Every entry in this file is a machine-learned estimate of what the listed functional would return, not a calculated or measured result. Some random noise has been added.

Within estimated DFT-HSE06, the association energy for neutral pair from neutral constituents (isolated defects minus complex) for the Re_{Ca}–Cl_{F} complex in fluorite CaF2 comes to about 0.00 eV.
System: interstitial Ru next to interstitial Zr in diamond-cubic Ge (Fd-3m); functional: estimated DFT-HSE06; binding energy (positive if they attract) (between neutral defects): 1.9 eV.
At the estimated DFT-HSE06 level, the pair binding energy (neutral defects, energy released on pairing) for the Na_i–Nb_i pair in zincblende Si0.5Ge0.5 (alloy with ordered site occupancy) is 0.84 eV.
Evaluating the complex binding energy for neutral pair from neutral constituents (isolated defects minus complex) for the zinc–hydrogen complex (Zn_i–H_O) in Si2N2O (Cmc21, orthorhombic) with estimated DFT-HSE06 gives 2.60 eV.
For the P-on-Si substitution at the interface of Si(111) with an overlayer of YPb2 (remark: an idealized interface), we find the estimated DFT-r2SCAN segregation energy (energy change on moving the dopant from inside the semiconductor to its most stable interface site) to be -0.7 eV.
If you need the segregation energy (best interface site versus semiconductor bulk, negative values favour pile-up) for a single Co interstitial where Sc3Si5 (AlB2 type with ordered vacancies) meets SiGe(110) (remark: an idealized interface), estimated DFT-r2SCAN gives -2.66 eV.
The estimated DFT-HSE06 data give the binding energy for neutral defects (positive = bound) for Ge on In's site next to interstitial N in bixbyite In2O3 (Ia-3) as about 1.22 eV.
The value we adopt for the estimated DFT-HSE06 association energy (neutral defects, isolated defects minus complex) of the P_O–Cu_Hf complex in m-HfO2 is about 4.4 eV.
We consider the Cd(0001)/CoSi(110) junction incorporating Zr at a coverage of 1/4 ML (remark: not checked against measurements), for which the estimated DFT-r2SCAN work of adhesion (energy per area to part the interface into relaxed surfaces, leaving the impurity where the energy is lower) is 1.45 J m⁻².
With the estimated DFT-HSE06 functional, the binding energy (positive if they attract) (between neutral defects) for Ca on Ge's site next to Co on Ge's site in diamond-cubic Ge (Fd-3m) works out to about 1.55 eV.
When Sc(0001)/W2C(111) with a sheet density of 6.1e14 S atoms per cm² between film and substrate (remark: not checked against measurements) is treated with estimated DFT-r2SCAN, the separation energy per unit area (after relaxation, impurity kept on the side that minimizes the energy) is about 3.1 J m⁻².
When an interstitial Ni atom at the plane of contact between YB2 and Si(001) (remark: an idealized interface) is treated with estimated DFT-r2SCAN, the best-site segregation energy is -1.2 eV.
